Machine-learning estimates, not calculations

Task: estimate the surrogate r2SCAN+rVV10 result for the Pt(001)/CeO2(111) (fluorite structure) interface (remark: this method failed a lab check: a work of adhesion's change between two substrates).
Answer: work of separation 1.54 J/m²